ML-r²SCAN predicts that CrIr deposited on Al2O3 (remark: a learned potential made the glass) has an unrelaxed work of separation of 2.07 J m-2. ML-r²SCAN gives SrSn3Si (space group P4/nmm) an enthalpy of formation of -0.21 eV/atom. ML-r²SCAN+rVV10 gives La2AgGeSe5 (space group Cmc2_1) an estimated band gap of 0.00 eV. ML-HSE06 predicts that Sr3Li4La4MgO12 (space group P-1) has an estimated band gap of 4.90 eV. ML-r²SCAN+U+rVV10 gives a Fe2SiO4(100) slab (space group Fd-3m) a VBM depth below vacuum of 5.33 eV. ML-r²SCAN gives CrFeSn14O32 (space group P2_1/c) (remark: without LO-TO splitting) a highest Γ-point phonon frequency of 785 1/cm. ML-r²SCAN with HSE06 band edges gives Ca5Sb3 on Si(110) (remark: this method failed a lab check) an electron injection barrier of 0.51 eV. ML-r²SCAN+rVV10 gives S and W on each other's sites in CaAg2WS4 (space group Pma2) (charge: 0) a close anti-site pair energy of 5.13 eV. ML-r²SCAN gives the (118) surface of FeCu2 (space group I41/amd) a surface energy per unit area of 1.87 J m-2. ML-r²SCAN gives P3Au2In8 (space group Cmmm) a plasma frequency ωp of 4.00 eV. ML-r²SCAN gives CaLaCu4 (space group P6/mmm) a plasma frequency ωp of 4.60 eV. ML-r²SCAN predicts that Ca3AgZn2 (space group P4/mmm) has an electron-phonon resistivity at 300 K of 14.6 μΩ cm. ML-r²SCAN predicts that Cr3Ge2Se8 (space group C2/m) has a bulk modulus of 46.8 GPa. ML-PBEsol gives Hf3WN6 (space group Pmn2_1) an enthalpy of formation of -1.34 eV/atom. ML-r²SCAN gives LaScCu2F10 (space group P4/mmm) an electronic contribution to the dielectric constant of 2.62. ML-r²SCAN+rVV10 gives melt-quenched amorphous 55.7HfO2–26.6Y2O3–17.7TiO2 (mol%) (remark: a learned potential made the glass) a mass per unit volume of 7.01 g/cm3.